Output of a DFT surrogate

Calculations on YO<sub>2</sub> [P-1] with ML-DFT-r2SCAN (remark: without LO-TO splitting) yield a highest optical phonon frequency at Γ of 966 1/cm.

Calculations on the (114) face of MgYLa<sub>2</sub> [I4/mmm] with ML-DFT-r2SCAN yield a vacuum work function of 3.09 eV.

With ML-HSE06+SOC, we obtain for the interface of In<sub>0.4375</sub>Al<sub>0.3125</sub>Ga<sub>0.25</sub>P with InP, coherently strained to (001)-oriented In<sub>0.82</sub>Al<sub>0.18</sub>As (remark: this method failed a lab check) a conduction-band edge of InP above that of In<sub>0.4375</sub>Al<sub>0.3125</sub>Ga<sub>0.25</sub>P of -0.29 eV.

Calculations on Co<sub>3</sub>Ir on top of amorphous HfO<sub>2</sub>, with 4.5 O/nm² at the interface with ML-DFT-r2SCAN (remark: a learned potential made the glass) yield an unrelaxed W<sub>ad</sub> of 2.55 J/m².